Estimates for ideal, clean interfaces

cubic TmMg(110)/β′-NbRu(111) junction by surrogate r2SCAN+rVV10 -> work of separation 3.97 J/m²
tetragonal VNi₃(101)/orthorhombic In₄Se₃(010) junction by surrogate r2SCAN+rVV10 (remark: this method failed a lab check: work of separation) -> work of separation 1.91 J/m²
Fm-3m VH2(111) on Pnma SrCaGe(100) by surrogate r2SCAN+rVV10 (remark: this method failed a lab check: work of separation) -> work of separation 0.86 J/m²
orthorhombic ZrGe₂(010)/hexagonal Nb₄AlC₃(0001) junction by surrogate r2SCAN+rVV10 -> work of separation 4.37 J/m²
orthorhombic ZrPtGe(001)/tetragonal LaOBr(001) junction by surrogate r2SCAN+rVV10 (remark: this method failed a lab check: work of separation) -> work of separation 0.55 J/m²
fcc Pt(100)/monoclinic Pb₂O₃(102̄) junction by surrogate r2SCAN+rVV10 (remark: this method failed a lab check: work of separation) -> work of separation 1.69 J/m²
TaN(101̄1) (P6̄m2)/InSe(0001) (P6̄m2) junction by surrogate r2SCAN+rVV10 (remark: this method failed a lab check: work of separation) -> work of separation 1.99 J/m²
P63/mmc Os(0001) on Im-3m Fe(110) by surrogate r2SCAN+rVV10 -> work of separation 5.79 J/m²